A fitted model's guesses (not simulated directly)

ML-r2SCAN+rVV10 run on Ta(110) on Si-terminated W5Si3(110) (remark: this method failed a lab check) finished: work of separation (WoS) = 4.4 J/m2
ML-r2SCAN+rVV10 run on Fm-3m Pt(100) on F-43m AlP(110) (remark: this method failed a lab check) finished: work of interfacial separation = 3.5 J/m2
ML-r2SCAN meta-GGA run on Rb3Sm(PO4)2 in P21/m finished: shear modulus μ = 27 GPa
ML-r2SCAN+rVV10 and PBEsol run on K3Gd3Hg3Ru2Se13 in Cmcm finished: εs = 19
ML-HSE06+D3 run on GdBiOSe2 in P4/nmm finished: predicted bandgap energy = 0.9 eV
ML-r2SCAN+rVV10 run on P42/mnm ZnSb2O6(100) with a P-3m1 SrMg2Sb2(0001) overlayer (remark: this method failed a lab check) finished: work of interfacial separation = 1.6 J/m2
ML-r2SCAN meta-GGA run on Pb27OS26 in F-43m, (110) surface finished: surface energy σ = 0.3 J/m2
ML-r2SCAN meta-GGA run on Ag in Fm-3m, dilute Ru solute finished: dissolution energy from the elemental solute = 2.0 eV
ML-RPBE run on LaCu4Zn2 in I4/mmm, (001) surface finished: ΔE_C (RPBE) = 2.7 eV
ML-r2SCAN+U run on Y4Cu2O9 in P-421c finished: bulk modulus = 142 GPa
ML-r2SCAN meta-GGA run on Ba3Lu(BO3)3 in R-3, neutral B vacancy, B-rich finished: E_f = 9.1 eV
ML-r2SCAN meta-GGA run on amorphous La45Si42Y13 oxide (remark: a learned potential made the glass) finished: form. energy = -3.4 eV atom⁻¹
ML-r2SCAN+rVV10 with HSE06 band edges run on P42/mnm TiO2(100)/P2/c LuTaO4(010) finished: Ev(film) - Ev(substrate) = 0.6 eV
ML-r2SCAN with HSE06's shift run on glassy Te0.47Se0.42Ge0.11 (remark: a learned potential made the glass; this method failed a lab check) finished: predicted optical band gap Eg from the Tauc plot = 0.8 eV
ML-r2SCAN+rVV10 run on In2GeTe in I-42d, temperature: 300 finished: κL (avg., isotopically pure, 300 K, r2SCAN-BTE) = 6 W m⁻¹ K⁻¹
ML-r2SCAN meta-GGA run on Zr3SiS2 in Immm, neutral missing sulfur atom, sulfur-rich environment finished: E_f = 4.1 eV